Neural-network predictions:

crystal & space group & case & functional & ionization energy [eV] \\
\hline
Sc3Ti4Ir4Cu3Sn3Sb4 & C2 & (20-1) surface & ML-r²SCAN & 4.07 \\
monoclinic Bi$_{2}$SbAsO$_{8}$(10$\bar{1}$) surface & C2/c, No. 15 & - & ML-r²SCAN & 6.49 \\
tetragonal GaMg$_{2}$PN$_{4}$(110) surface & I$\bar{4}$, No. 82 & - & ML-r²SCAN & 5.04 \\
cubic Pt$_{2}$Sc$_{2}$O$_{7}$(311) surface & Fd$\bar{3}$m, No. 227 & - & ML-r²SCAN & 5.50 \\
tetragonal SnAlAgTe$_{4}$(110) surface & I$\bar{4}$, No. 82 & - & ML-r²SCAN & 5.36 \\
rhombohedral WRb$_{6}$O$_{6}$(10$\bar{1}$1) surface & R$\bar{3}$, No. 148 & - & ML-r²SCAN & 2.18 \\
triclinic Si$_{4}$BC$_{4}$P(1$\bar{2}$2) surface & P1, No. 1 & - & ML-r²SCAN & 5.39 \\
orthorhombic GaPbF$_{7}$(013) surface & Imma, No. 74 & - & ML-r2SCAN+rVV10 & 9.96 \\